Surrogate-model predictions for known or invented materials (not calculations).

When InAs₀.₇₅P₀.₂₅/GaAs₀.₈₇₅Sb₀.₁₂₅, pseudomorphic on In₀.₆₈₇₅Ga₀.₃₁₂₅As(001) is calculated with ML-HSE06 + spin-orbit coupling (remark: this method failed a lab check), the valence band step from GaAs₀.₈₇₅Sb₀.₁₂₅ to InAs₀.₇₅P₀.₂₅ is -0.32 eV.
When Al₀.₃₇₅Ga₀.₆₂₅As/In₀.₀₆₂₅Al₀.₈₁₂₅Ga₀.₁₂₅As₀.₄₃₇₅P₀.₅₆₂₅, pseudomorphic on GaAs(001) is calculated with ML-HSE06 + spin-orbit coupling (remark: this method failed a lab check), the valence band step from In₀.₀₆₂₅Al₀.₈₁₂₅Ga₀.₁₂₅As₀.₄₃₇₅P₀.₅₆₂₅ to Al₀.₃₇₅Ga₀.₆₂₅As is 0.45 eV.
When In0.1875Al0.75Ga0.0625As/Al0.625Ga0.375As on InP(001) is calculated with ML-HSE06 + spin-orbit coupling (remark: this method failed a lab check), the valence band step from Al₀.₆₂₅Ga₀.₃₇₅As to In₀.₁₈₇₅Al₀.₇₅Ga₀.₀₆₂₅As is -0.14 eV.
When In₀.₄₃₇₅Al₀.₀₆₂₅Ga₀.₅As/In₀.₉₃₇₅Ga₀.₀₆₂₅P, pseudomorphic on GaAs₀.₆₈₇₅Sb₀.₃₁₂₅(001) is calculated with ML-HSE06 + spin-orbit coupling (remark: this method failed a lab check), the valence band step from In₀.₉₃₇₅Ga₀.₀₆₂₅P to In₀.₄₃₇₅Al₀.₀₆₂₅Ga₀.₅As is 0.41 eV.
We ran ML-HSE06 + spin-orbit coupling on GaAs₀.₂₅Sb₀.₇₅/In₀.₂₅Ga₀.₇₅As, pseudomorphic on GaAs(110) (remark: this method failed a lab check) and found that its valence band step from In₀.₂₅Ga₀.₇₅As to GaAs₀.₂₅Sb₀.₇₅ is 0.81 eV.
When In0.125Al0.875As0.375Sb0.625/MgS0.25Se0.5625Te0.1875 on InP(110) is calculated with ML-HSE06 + spin-orbit coupling (remark: this method failed a lab check), the valence band step from MgS₀.₂₅Se₀.₅₆₂₅Te₀.₁₈₇₅ to In₀.₁₂₅Al₀.₈₇₅As₀.₃₇₅Sb₀.₆₂₅ is 1.83 eV.
We ran ML-HSE06 + spin-orbit coupling on Sn/Al₀.₃₁₂₅Ga₀.₆₈₇₅Sb, pseudomorphic on GaSb(001) (remark: this method failed a lab check) and found that its valence band step from Al₀.₃₁₂₅Ga₀.₆₈₇₅Sb to Sn is 0.02 eV.
When In0.8125Al0.1875As/In0.875Al0.125As0.1875P0.8125 on InAs0.5625Sb0.4375(001) is calculated with ML-HSE06 + spin-orbit coupling (remark: this method failed a lab check), the valence band step from In₀.₈₇₅Al₀.₁₂₅As₀.₁₈₇₅P₀.₈₁₂₅ to In₀.₈₁₂₅Al₀.₁₈₇₅As is 0.12 eV.
We ran ML-HSE06 + spin-orbit coupling on Hg₀.₃₇₅Mg₀.₆₂₅Te/In₀.₈₁₂₅Al₀.₀₆₂₅Ga₀.₁₂₅Sb, pseudomorphic on Cd₀.₃₁₂₅Mg₀.₆₈₇₅S₀.₁₈₇₅Te₀.₈₁₂₅(001) (remark: this method failed a lab check) and found that its valence band step from In₀.₈₁₂₅Al₀.₀₆₂₅Ga₀.₁₂₅Sb to Hg₀.₃₇₅Mg₀.₆₂₅Te is -0.87 eV.
When Al₀.₁₂₅Ga₀.₈₇₅N/In₀.₁₈₇₅Al₀.₃₇₅Ga₀.₄₃₇₅N, pseudomorphic on Al₀.₂₅Ga₀.₇₅N(10−10) is calculated with ML-HSE06 + spin-orbit coupling (remark: this method failed a lab check), the valence band step from In₀.₁₈₇₅Al₀.₃₇₅Ga₀.₄₃₇₅N to Al₀.₁₂₅Ga₀.₈₇₅N is -0.04 eV.
When InAs₀.₄₃₇₅P₀.₅₆₂₅/In₀.₅₆₂₅Ga₀.₄₃₇₅As, pseudomorphic on InP(001) is calculated with ML-HSE06 + spin-orbit coupling (remark: this method failed a lab check), the valence band step from In₀.₅₆₂₅Ga₀.₄₃₇₅As to InAs₀.₄₃₇₅P₀.₅₆₂₅ is -0.17 eV.
When GaAs0.3125Sb0.6875/InAs0.5625P0.4375 on InP(110) is calculated with ML-HSE06 + spin-orbit coupling (remark: this method failed a lab check), the valence band step from InAs₀.₅₆₂₅P₀.₄₃₇₅ to GaAs₀.₃₁₂₅Sb₀.₆₈₇₅ is 0.64 eV.
When Si₀.₄₃₇₅Ge₀.₅₆₂₅/Si₀.₃₄₃₇₅Ge₀.₆₂₅Sn₀.₀₃₁₂₅, pseudomorphic on Si(001) is calculated with ML-HSE06 + spin-orbit coupling (remark: this method failed a lab check), the valence band step from Si₀.₃₄₃₇₅Ge₀.₆₂₅Sn₀.₀₃₁₂₅ to Si₀.₄₃₇₅Ge₀.₅₆₂₅ is -0.19 eV.
When InAs0.75P0.25/In0.1875Al0.8125As on Ge(110) is calculated with ML-HSE06 + spin-orbit coupling (remark: this method failed a lab check), the valence band step from In₀.₁₈₇₅Al₀.₈₁₂₅As to InAs₀.₇₅P₀.₂₅ is 0.62 eV.
When AlAs₀.₃₇₅Sb₀.₆₂₅/In₀.₈₇₅Al₀.₁₂₅P, pseudomorphic on GaAs(001) is calculated with ML-HSE06 + spin-orbit coupling (remark: this method failed a lab check), the valence band step from In₀.₈₇₅Al₀.₁₂₅P to AlAs₀.₃₇₅Sb₀.₆₂₅ is 0.82 eV.
When Si0.46875Ge0.53125/ZnS on Ge(110) is calculated with ML-HSE06 + spin-orbit coupling (remark: this method failed a lab check), the valence band step from ZnS to Si₀.₄₆₈₇₅Ge₀.₅₃₁₂₅ is 1.68 eV.
We ran ML-HSE06 + spin-orbit coupling on GaSb/Al₀.₅₆₂₅Ga₀.₄₃₇₅As₀.₃₁₂₅Sb₀.₆₈₇₅, pseudomorphic on GaSb(001) (remark: this method failed a lab check) and found that its valence band step from Al₀.₅₆₂₅Ga₀.₄₃₇₅As₀.₃₁₂₅Sb₀.₆₈₇₅ to GaSb is 0.32 eV.
We ran ML-HSE06 + spin-orbit coupling on GaAs₀.₂₅Sb₀.₇₅/In₀.₁₈₇₅Ga₀.₈₁₂₅Sb, pseudomorphic on GaP(001) (remark: this method failed a lab check) and found that its valence band step from In₀.₁₈₇₅Ga₀.₈₁₂₅Sb to GaAs₀.₂₅Sb₀.₇₅ is -0.27 eV.
We ran ML-HSE06 + spin-orbit coupling on Zn₀.₁₂₅Cd₀.₈₁₂₅Mg₀.₀₆₂₅Te/Cd₀.₈₁₂₅Mg₀.₁₈₇₅Te, pseudomorphic on Cd₀.₁₂₅Mg₀.₈₇₅Te(001) (remark: this method failed a lab check) and found that its valence band step from Cd₀.₈₁₂₅Mg₀.₁₈₇₅Te to Zn₀.₁₂₅Cd₀.₈₁₂₅Mg₀.₀₆₂₅Te is 0.08 eV.
We ran ML-HSE06 + spin-orbit coupling on Al₀.₁₈₇₅Ga₀.₈₁₂₅As/Al₀.₃₇₅Ga₀.₆₂₅As, pseudomorphic on Al₀.₁₈₇₅Ga₀.₈₁₂₅As(001) (remark: this method failed a lab check) and found that its valence band step from Al₀.₃₇₅Ga₀.₆₂₅As to Al₀.₁₈₇₅Ga₀.₈₁₂₅As is 0.11 eV.
We ran ML-HSE06 + spin-orbit coupling on AlAs/In₀.₈₁₂₅Al₀.₁₈₇₅P, pseudomorphic on GaAs(001) (remark: this method failed a lab check) and found that its valence band step from In₀.₈₁₂₅Al₀.₁₈₇₅P to AlAs is -0.07 eV.
We ran ML-HSE06 + spin-orbit coupling on In0.625Ga0.375As/Hg0.1875Cd0.8125Se on InP(110) (remark: this method failed a lab check) and found that its valence band step from Hg₀.₁₈₇₅Cd₀.₈₁₂₅Se to In₀.₆₂₅Ga₀.₃₇₅As is 0.53 eV.
We ran ML-HSE06 + spin-orbit coupling on In₀.₃₇₅Ga₀.₆₂₅As/In₀.₆₈₇₅Al₀.₃₁₂₅P, pseudomorphic on InP(110) (remark: this method failed a lab check) and found that its valence band step from In₀.₆₈₇₅Al₀.₃₁₂₅P to In₀.₃₇₅Ga₀.₆₂₅As is 0.55 eV.
When GaN/Mg₀.₀₆₂₅Cd₀.₀₆₂₅Zn₀.₈₇₅O, pseudomorphic on In₀.₀₆₂₅Ga₀.₉₃₇₅N(0001) is calculated with ML-HSE06 + spin-orbit coupling (remark: this method failed a lab check), the valence band step from Mg₀.₀₆₂₅Cd₀.₀₆₂₅Zn₀.₈₇₅O to GaN is -0.06 eV.